ML estimates for known or invented materials.

Crystal	Symmetry	Method	Remark	top zone-centre optical mode [1/cm]
Ni3SeO8	P2	ML-r2SCAN+U	without LO-TO splitting	750
Ti2TcO6	Pnnm	ML-DFT (r2SCAN)	without LO-TO splitting	794
Ba3Mn2WO9	Ama2	ML-r2SCAN+U	without LO-TO splitting	779
TmOF	P21/c	ML-DFT (r2SCAN)	without LO-TO splitting	623
LiHSeO3	P212121	ML-r2SCAN+U	without LO-TO splitting	3049
C4H14F2As2O10P2Sc2	P-1	ML-r2SCAN+rVV10	without LO-TO splitting	3280
CuZn2PS	P42/nmc	ML-HSEsol	without LO-TO splitting	385
Ca6Y3CuSi2	Cmcm	ML-DFT (r2SCAN)	without LO-TO splitting	249
Sm2Zr2O7	Fd-3m	ML-hybrid DFT (HSE06)	without LO-TO splitting	779
Re2O7	R-3	ML-r2SCANh	without LO-TO splitting	1092
BaCaY4Se4S4	P1	ML-r2SCAN+rVV10	without LO-TO splitting	301
Th5Nb5Os4C6	R3	ML-DFT (r2SCAN)	without LO-TO splitting	651
Sr2CeSiO6	Fm-3m	ML-DFT (r2SCAN)	without LO-TO splitting	819
SrAu2SnS4	Ibam	ML-DFT (r2SCAN)	without LO-TO splitting	357
CuAlSeS	P-3m1	ML-r2SCAN+rVV10	without LO-TO splitting	470
TlLuCl6	R-3	ML-DFT (r2SCAN)	without LO-TO splitting	294
Sc2MoO6	C2/c	ML-hybrid DFT (HSE06)	without LO-TO splitting	902
BiGaO3	Pna21	ML-DFT (r2SCAN)	without LO-TO splitting	688
CuNi4O5	C2/m	ML-r2SCAN+U	without LO-TO splitting	523
AgHf2S4O16	P-1	ML-DFT (r2SCAN)	without LO-TO splitting	1296
Sr3MnNi3O11	Cmm2	ML-r2SCAN+U	without LO-TO splitting	682
K2PO3F	Pnma	ML-DFT (r2SCAN)	without LO-TO splitting	1207
RaSm2O4	Pnma	ML-DFT (r2SCAN)	without LO-TO splitting	561
Sr2NiTeO6	I4/m	ML-r2SCAN+U	without LO-TO splitting	749